Predictions of a model fitted to DFT for possibly hypothetical materials (not calculations).

Sr4AsBr5 (C2/m)
functional: ML-HSE06 hybrid DFT
predicted bandgap: 2.60 eV

CsKTlZnNiF7 (P1)
functional: ML-HSE06 hybrid DFT
predicted bandgap: 5.33 eV

Pb3ZrO5 (Pca21)
functional: ML-HSE06 hybrid DFT
predicted bandgap: 2.85 eV

RbCsPaBr<sub>6</sub> (P-31c)
functional: ML-HSE06 hybrid DFT
predicted bandgap: 3.37 eV

Gd7Mo7O30 (R-3)
functional: ML-HSE06 hybrid DFT
predicted bandgap: 1.22 eV

CaCu<sub>3</sub>V<sub>2</sub>O<sub>8</sub>(OH)<sub>2</sub> (C2/m)
functional: ML-HSE06 hybrid DFT
predicted bandgap: 3.53 eV

BaCdGa<sub>4</sub>O<sub>8</sub> (Imm2)
functional: ML-GW (G0W0 from r²SCAN)
predicted bandgap: 4.83 eV

Sr<sub>2</sub>TiF<sub>8</sub> (Pnma)
functional: ML-HSE06 hybrid DFT
predicted bandgap: 6.34 eV

Gd3RuO6 (P21/c)
functional: ML-GW (G0W0 from r²SCAN)
predicted bandgap: 1.69 eV

YAlCTe (P6<sub>3</sub>mc)
functional: ML-HSE06 hybrid DFT
predicted bandgap: 1.15 eV

MgCd<sub>2</sub>BeSi<sub>4</sub>N<sub>8</sub> (P-4)
functional: ML-HSE06+D3
predicted bandgap: 4.13 eV

Mg9Be3Se8S4 (P21)
functional: ML-HSE06 hybrid DFT
predicted bandgap: 4.14 eV

GaS2 (P1)
functional: ML-GW (G0W0 from r²SCAN)
predicted bandgap: 2.73 eV

HfPbO<sub>2</sub>S<sub>2</sub> (P4mm)
functional: ML-HSE06 hybrid DFT
predicted bandgap: 0.93 eV

Sr<sub>2</sub>PtPI (R3m)
functional: ML-HSE06 hybrid DFT
predicted bandgap: 0.00 eV

SrCaSn<sub>10</sub>Te<sub>12</sub> (P-1)
functional: ML-HSE06 hybrid DFT
predicted bandgap: 0.77 eV

Li2 Pt1 Ru1 Si2 Ti2 (I-42d)
functional: ML-HSE06 hybrid DFT
predicted bandgap: 1.60 eV

NbSb<sub>3</sub>O<sub>8</sub> (Pc)
functional: ML-HSE06 hybrid DFT
predicted bandgap: 3.24 eV

Cs<sub>2</sub>KBr<sub>3</sub> (P-3m1)
functional: ML-HSE06 hybrid DFT
predicted bandgap: 5.54 eV

RbAu<sub>2</sub>Ta (P4<sub>2</sub>/ncm)
functional: ML-HSE06 hybrid DFT
predicted bandgap: 0.00 eV

Sr4Pd2TiO8 (Immm)
functional: ML-HSE06 hybrid DFT
predicted bandgap: 1.69 eV

PdRh<sub>2</sub>Se<sub>4</sub> (Fd-3m)
functional: ML-GW (G0W0 from HSE06)
predicted bandgap: 0.28 eV

HV<sub>3</sub>O<sub>8</sub> (P1)
functional: ML-HSE06 hybrid DFT
predicted bandgap: 3.13 eV

C<sub>28</sub>H<sub>30</sub>MnN<sub>6</sub>Ni<sub>8</sub>S<sub>2</sub> (P-1)
functional: ML-HSE06 hybrid DFT
predicted bandgap: 2.36 eV

CsRbAuH<sub>3</sub> (P6<sub>3</sub>/mmc)
functional: ML-HSE06 hybrid DFT
predicted bandgap: 3.04 eV

Y<sub>2</sub>(SO<sub>4</sub>)<sub>3</sub> (C2/c)
functional: ML-HSE06 hybrid DFT
predicted bandgap: 7.60 eV

K<sub>2</sub>Zn<sub>3</sub>H<sub>8</sub> (P4bm)
functional: ML-HSE06 hybrid DFT
predicted bandgap: 3.85 eV

Ba<sub>2</sub>CaMnO<sub>6</sub> (Fm-3m)
functional: ML-HSE06 hybrid DFT
predicted bandgap: 0.00 eV

Tl<sub>2</sub>DyCl<sub>5</sub> (Pnma)
functional: ML-HSE06 hybrid DFT
remark: 4f levels left out
predicted bandgap: 4.50 eV

La<sub>2</sub>Zr<sub>2</sub>Nb<sub>3</sub>V<sub>3</sub>Ru<sub>2</sub> (P4/mmm)
functional: ML-HSE06 hybrid DFT
predicted bandgap: 0.00 eV

TlSbSe2 (P-1)
functional: ML-HSEsol
predicted bandgap: 1.21 eV

Bi2CeP3 (P2_1/m)
functional: ML-HSE06 hybrid DFT
predicted bandgap: 0.00 eV